| Crystal | Symmetry | System | Functional | Remark | Result |
|---|---|---|---|---|---|
| GeSn₂S₆ | C2/c | - | ML-r²SCAN | - | static dielectric constant 9.4 |
| MgSiO₃(0 0 1) surface | Pnma | - | ML-r²SCAN | - | ionization energy 6.93 eV |
| SrTiOF₄(0 1 0) surface | Pbcm | from the bulk band edges | ML-r²SCAN | - | ionization energy 7.19 eV |
| Co3In on amorphous HfSiO4 | - | - | ML-r²SCAN | a learned potential made the glass; this method failed a lab check | effective work function 4.30 eV |
| NdVO₂(SeO₃)₂ | P2₁/m | - | ML-r²SCAN | - | mean electron effective mass 5.3 m_e |
| V₃Rh₃Pt₂ | Pmmm | - | ML-r²SCAN | - | predicted band gap 0.00 eV |
| ordered FeSe₁.₅S₀.₅ | P2₁ | - | ML-HSE | - | predicted band gap 1.71 eV |
| amorphous boron lanthanum oxide (B₀.₉₃La₀.₀₇O₁.₅) | - | - | ML-r²SCAN+rVV10 | a learned potential made the glass | Young's modulus 40.9 GPa |